A fitted model's guesses for known or invented materials:

## monoclinic Ra4U2Bi2RuO15 [C2/m]
ML-r2SCAN shifted to the HSE06 gap results
predicted blueshift of the absorption onset from the bandgap: 0.297 eV